All results below come from a machine-learned surrogate that estimates what the named method would give; none is a calculation or measurement. Some random noise has been added.

Checked the ML-estimated r2SCAN+rVV10 interfacial work of separation for an overlayer of Au(001) on rhenium diboride-type ReB2(10-10) with Cl at a coverage of 0.38 ML at the buried interface (remark: this method has passed no lab check, and failed one on pairs that react) and got 1.3 J/m2.
If you need the relaxed interfacial work of separation for an interface holding 1.2e15 atoms/cm² of Cl between Nb(110) and HfO2(210) (polar orthorhombic hafnia type) (remark: this method failed a lab check: a work of adhesion's change between two substrates), ML-estimated r2SCAN+rVV10 gives about 0.8 J/m2.
Property: interstitial binding energy (relative to the existing neutral cluster and a distant neutral interstitial, positive if bound); system: a single Zn interstitial held at the vacancy-centred B4V cluster in diamond-cubic Ge; ML-estimated HSE06 value: about 4.0 eV.
In the ML-estimated r2SCAN description of the Pt(001)-on-zircon-type HfSiO4(100) interface carrying S at a coverage of 0.93 ML (remark: not checked against measurements), the separation energy per unit area (after relaxation, impurity kept on the side that minimizes the energy) is 0.1 J/m2.
Within ML-estimated HSE06, the binding energy (> 0 is attractive) for neutral pair from neutral constituents for a pair made of a Hf monovacancy and F substituting for O in HfSiO4 (hafnium(IV) silicate) (I41/amd, #141) comes to about 6.6 eV.
With the ML-estimated HSE06 functional, the interstitial binding energy (relative to the existing neutral cluster and a distant neutral interstitial, positive if bound) for a single Cu interstitial attached to a vacancy with four Se on neighbouring lattice sites in Ge works out to 1.7 eV.
Note on a dopant-vacancy complex of composition MgSV in diamond cubic Si (Fd-3m): total neutral-cluster binding energy with ML-estimated HSE06 is 5.1 eV.
Estimated segregation energy (dopant energy at the best interface site minus that inside the semiconductor) for Hf at an interstitial site at the interface of Ge(001) with an overlayer of a-Lu0.8Nb0.2O1.7 (remark: an idealized interface; a learned potential made the glass) (ML-estimated r2SCAN): -5.9 eV.
Property: binding energy Eb for neutral defects (positive if bound); system: Ge on N's site next to Pd on N's site in Si2N2O (Cmc21); ML-estimated HSE06 value: 1.17 eV.
The predicted association energy for neutral pair from neutral constituents (positive means attraction) for S on O's site next to interstitial Mo in α-Al2O3 (R-3c), using ML-estimated HSE06, is 0.0 eV.
For the binding energy E_b (neutral defects, positive = bound) of palladium in an interstitial position adjacent to a nickel substitutional on germanium in zinc-blende SiGe (ordered alloy structure), ML-estimated HSE06 yields 1.7 eV.
We report the ML-estimated HSE06 association energy for neutral defects (positive if bound) for interstitial Ta complexed with O-site Se (Taᵢ–Se(O)) in monoclinic O₂Zr (P2₁/c) as 0.1 eV.
[ML-estimated HSE06] The complex binding energy for neutral defects (isolated defects minus complex) for the N-Sn pair (N_Si–Sn_Si) in Si is 1.4 eV.
The predicted trapping energy (energy released when the neutral cluster binds one more neutral interstitial) for the C_i defect held at the vacancy-centred BiV cluster in α-Ge, using ML-estimated HSE06, is 3.62 eV.
For the binding energy (positive if they attract) (between neutral defects) for Mnᵢ-Hf_Si in zinc-blende Si₀.₅Ge₀.₅ (alloy in an ordered configuration), the ML-estimated HSE06 value is about 0.78 eV.
Entry for As on Ge's site next to Re on Ge's site in diamond-cubic Ge (Fd-3m): ML-estimated HSE06 binding energy (positive if they attract) (between neutral defects) = 1.5 eV.
Here the relaxed separation work (lower of the values for leaving the impurity on the film or on the substrate) for Au(001) on ζ-Fe2N-type W2C(101) with a sheet density of 1.1e15 Al atoms per cm² trapped beneath the film (remark: not checked against measurements) is given by ML-estimated r2SCAN as about 2.8 J/m2.
